MnAlZrO₅ (manganese aluminum zirconium oxide) in No. 14, neutral vacant O site (Vac_O), O-rich by ML-r2SCAN+U => defect formation enthalpy ΔHf 3.79 eV
LiCl(100) covered by BaTe₃(100) by ML-r2SCAN+rVV10 with HSE06 band edges => Ev(BaTe₃) - Ev(LiCl) 2.39 eV
Y5O4(TeO3)2Cl3 in C2/m by ML-r²SCAN => ε∞ (r2SCAN) 3.77
Be₃N₂ (beryllium nitride) in No. 36 by ML-r²SCAN => predicted bandgap energy 3.68 eV
Se₀.₇₅Ga₀.₁₅Ge₀.₁ glass by ML-HSE (remark: a learned potential made the glass) => predicted gap without tail states 2.03 eV
ZnSTe (Te content 37.5%)/ZnSeTe (Te content 31.25%) heterostructure, coherently strained to (110)-oriented ZnSe by ML-HSE06 + spin-orbit coupling (remark: this method failed a lab check) => Ev(ZnS₀.₆₂₅Te₀.₃₇₅) - Ev(ZnSe₀.₆₈₇₅Te₀.₃₁₂₅) -0.16 eV
amorphous Sb86Y14 oxynitride with 74% N by ML-r2SCAN with HSE06's shift (remark: a learned potential made the glass; this method failed a lab check) => predicted optical band gap (Tauc) 2.18 eV
SiZrOx glass (Si:Zr = 75:25) by ML-r2SCAN+rVV10 (remark: a learned potential made the glass) => Young's modulus 68 GPa
Hf₃Ni₄As₄ (hafnium nickel arsenide) in No. 6 by ML-r²SCAN => plasma energy 1.06 eV
CoGa–InAlP₂(110) interface by ML-r²SCAN => interface energy E_int 0.87 J m-2
WRh₈Ni₃Al₂Mn₂ in No. 6 by ML-r²SCAN => formation energy per atom -0.44 eV atom⁻¹
orthoenstatite MgSiO₃, Mo-for-O substitution (Mo_O) by ML-HSE (remark: further charges may be stable) => acceptor ionization energy (0/−1) 4.92 eV
S₀.₆₈Ge₀.₂₆As₀.₀₆ glass by ML-r2SCAN+D3 (remark: a learned potential made the glass) => predicted gap without tail states 2.41 eV
TaNi₂Ga–AlGaN₂(0001) interface by ML-r²SCAN => interface energy E_int 1.64 J m-2
Na2RuTeO6 in R3 by ML-r²SCAN => formation energy per atom -1.42 eV atom⁻¹
CsHgAlS₃ (cesium mercury aluminum sulfide) in No. 14, temperature: 300 by ML-r²SCAN => mean κ_lat at room temperature with no phonon–isotope scattering (r2SCAN phonon BTE) 0.42 W/m-K
MgNiAs (magnesium nickel arsenide) in No. 62, (2 1 0) surface plane by ML-r²SCAN => adsorption energy of CO calculated with the r²SCAN functional -1.48 eV
amorphous ZrO₂/Cr₃Au interface by ML-r²SCAN (remark: a learned potential made the glass) => ideal work of separation with unrelaxed surfaces 2.00 J m-2
intermetallic SmHfPd in No. 189 by ML-r²SCAN => formation energy per atom -0.49 eV atom⁻¹
Hf-Zr-O glass (cation ratio Hf:Zr = 96:4) by ML-r2SCAN with HSE06's shift (remark: a learned potential made the glass; this method failed a lab check) => predicted optical band gap (Tauc) 5.42 eV
HgAg₅PS₆ in No. 47 by ML-r2SCANh => low-frequency dielectric constant 13.2
glassy Co₀.₅₉Zr₀.₄₁ by ML-r²SCAN (remark: a learned potential made the glass) => mass density (ρ) 7.77 g/cc
BaAg4Br6 in I-42m by ML-r2SCAN+rVV10 => electron band mass 0.32 mₑ
Au₂Rh₄Pd₆ZnNb₂ in No. 2 by ML-r²SCAN => predicted bandgap energy 0.00 eV